Estimated by a model fitted to DFT

a fcc Al(111)/orthorhombic Ag2BaSnSe4(010) junction was studied in ML-r2SCAN+rVV10 (remark: this method failed a lab check: work of separation), where its interfacial work of separation equals 0.8 J/m^2.

Within ML-r2SCAN+rVV10, a tetragonal MnAl(001)/spinel MgSc2S4(100) junction (remark: this method failed a lab check: work of separation) is found to have an interfacial work of separation of 1.5 J/m^2.